Surrogate-model predictions

Formula	Method	W_sep [J/m²]
TiAlN₂(001) [rock salt (100)] on top of BaPd(010)	ML-predicted r2SCAN+rVV10	0.9
Hf₂Si(101) on top of LuRh₂(100)	ML-predicted r2SCAN+rVV10	4.3